Estimates, from a fitted model

# ML-estimated hardness [gigapascals]
Ti0.2Pt1.8 | 2.17
Pt0.6Rh0.4 | 0.94
Ga1.02Ni0.144Ag0.03Pd0.816Pt0.02Se0.94S0.02 | 4.04
SrLuCuO3 | 5.9
Tb0.47Y0.53RhIn5 | 2.21
V0.59Nb0.41C | 31.6
Hf0.48Zr0.52B2 | 19.2
Ni0.9Mn0.1 (Fm-3m, No. 225) | 1.78
GdCd3 | 1.67
BiSb3 | 0.489
NbFe0.3Mn1.7 | 9.9
Ta4MnC3 | 11.5
RbSrDyS3 | 1.96
Gd2.97Nd0.03Sc1.994Cr0.006Ga3O12 | 11.6
EuCd6 | 1.53
Eu2Hf2O7 (Fd-3m) | 12.9
Bi0.51Sb1.49Pt | 5.9
Pr2Cu2O5 | 6.4
InSr | 0.81
Nb0.9947Ir0.0053 (Im-3m, No. 229) | 0.91
NiSn2 | 3.73
YCoO4 | 9.6
Mn3B6Rh | 15.5
Ta4GeC3 | 7.4